ML estimates for possibly hypothetical materials

* BaAu8Bi3 (R3m): ML-r²SCAN total DOS at the Fermi energy calculated with SOC 0.276 per eV per atom
* Ir(001) on B-ended ReB2(0001) (rhenium diboride structure): ML-r²SCAN+rVV10 (remark: this method failed a lab check) interfacial work of adhesion (bounded above by 2γ of the metal) 4.20 J/m²